Formula; Symmetry; Theory; Remark; Result
HfPt2O6; P-31m; ML-r²SCAN; -; lattice contribution to the thermal conductivity at 300 K (directional average, single isotope per element, r2SCAN + BTE) 31 W/(m·K)
Pa2K2O5F2; Imm2; ML-r²SCAN; -; enthalpy of formation -3.5 eV/atom
I41/amd TbAsO4(100) on top of P2/c ScNbO4(010); -; ML-r2SCAN+rVV10 with HSE06 band edges; 4f levels left out; ΔEv (TbAsO4 relative to ScNbO4) -0.6 eV
ZrNi2Ga on top of GaN(0001); -; ML-r²SCAN; -; interfacial energy 1.0 J/m2